Surrogate-model predictions

crystal, method, remark, work of separation [J/m²]
AlAs(110) covered by Zr5Te4(100), ML-estimated r²SCAN+rVV10, this method failed a lab check: work of separation, 0.89
CoAl(110)–CeO2(110) (fluorite type) interface, ML-estimated r²SCAN+rVV10, this method failed a lab check: a work of adhesion's change between two substrates, 1.56
BP(100) covered by KCl(100), ML-estimated r²SCAN+rVV10, -, 0.2
Pm-3m VIr3(111) on Pnma BaCO3(100), ML-estimated r²SCAN+rVV10, this method failed a lab check: work of separation, 0.9
Fm-3m Rh2P(110) on Pm-3n Mo3Si(110), ML-estimated r²SCAN+rVV10, -, 4.27
Mg2Si(111) covered by ZrB12(100), ML-estimated r²SCAN+rVV10, this method failed a lab check: work of separation, 2.08
IrGe4(10-10) covered by TiB(101), ML-estimated r²SCAN+rVV10, -, 4.25
HfGeO4(001) covered by Ru(0001), ML-estimated r²SCAN+rVV10, this method failed a lab check: work of separation, 1.38
Ba2ZnN2(001) covered by cubic CsPbBr3(100), ML-estimated r²SCAN+rVV10, -, 0.85
LaLuO3(001) covered by Cu2O(110), ML-estimated r²SCAN+rVV10, -, 1.62
NaBiO3(0001) covered by NdPt2(111), ML-estimated r²SCAN+rVV10, this method failed a lab check: work of separation, 3.74
F-43m GaN(111)A on P-3m1 CaMg2N2(0001), ML-estimated r²SCAN+rVV10, -, 2.21
AlP(110) covered by MoSi2(110), ML-estimated r²SCAN+rVV10, this method failed a lab check: work of separation, 1.67
RbO(011) covered by LaZn5(10-10), ML-estimated r²SCAN+rVV10, this method failed a lab check: work of separation, 0.49
Pmn21 Cu2HgSiSe4(010) on I4/mcm TlInSe2(100), ML-estimated r²SCAN+rVV10, -, 0.3
Li(110) on Ti-ended TiB2(0001) (aluminium diboride structure), ML-estimated r²SCAN+rVV10, "this method has passed no lab check, and failed one on pairs that react", 2.23
CuAu(101)–YVO4(100) (zircon type) interface, ML-estimated r²SCAN+rVV10, this method failed a lab check: a work of adhesion's change between two substrates, 0.68
MgGeAs2(100) covered by Al(110), ML-estimated r²SCAN+rVV10, this method failed a lab check: work of separation, 1.22
P63/mmc Ti3Al(10-10) on Cmcm InPO4(001), ML-estimated r²SCAN+rVV10, this method failed a lab check: work of separation, 3.47
Ru2Si(010) covered by Pd16S7(110), ML-estimated r²SCAN+rVV10, -, 3.22
K2Se(110) covered by AlF3(10-14), ML-estimated r²SCAN+rVV10, -, 0.65
SrTl(111) covered by Na(100), ML-estimated r²SCAN+rVV10, -, 0.84
Pm-3m CuAu3(110) on F-43m ZnSe(110), ML-estimated r²SCAN+rVV10, this method failed a lab check: work of separation, 1.14
Ti5Al2C3(0001) covered by WB2(0001), ML-estimated r²SCAN+rVV10, -, 7.04
Ca2PI(0001) covered by RuAl(111), ML-estimated r²SCAN+rVV10, this method failed a lab check: work of separation, 0.88
CoGa3(001) covered by DyH2(111), ML-estimated r²SCAN+rVV10, -, 2.04
BeSe(111)A covered by SrZn2P2(0001), ML-estimated r²SCAN+rVV10, -, 0.74
Ti2Se(010) covered by NbAs(001), ML-estimated r²SCAN+rVV10, -, 3.91
I4/mmm Sm2O2Te(103) on Pm-3m BaSnO3(110), ML-estimated r²SCAN+rVV10, -, 1.54
V3S(110) covered by V3Si(110), ML-estimated r²SCAN+rVV10, -, 4.51
TiRe(100) covered by ZrB2(10-11), ML-estimated r²SCAN+rVV10, -, 5.66
Fm-3m Cu(111) on F-43m YNiBi(100), ML-estimated r²SCAN+rVV10, this method failed a lab check: work of separation, 2.13